| crystal | symmetry | method | result |
|---|---|---|---|
| BaAu(BO₃)₂ | R3̄ | ML-r2SCAN meta-GGA | elastic constant (C12) 89 GPa |
| PbB₁₂N₄H₁₀Br₂ | P1̄ | ML-r2SCAN+rVV10 | transverse sound speed 1.69 km/s |